tin in silver at 750 K
functional: ML-r²SCAN
Gibbs free energy of grain boundary segregation: -0.1 eV

Zn in Fm-3m, Zn migration by the vacancy mechanism, path: the easiest
functional: ML-r2SCAN on a learned potential's paths
migration energy: 0.2 eV

film of V₃B₂ on GaSb(100)
functional: ML-r²SCAN
γ_int: 1.6 J/m2

vanadium germanide V₃Ge in Pm3̄n
functional: ML-r²SCAN
remark: without LO-TO splitting
maximum zone-center phonon frequency (no LO-TO splitting): 285 cm-1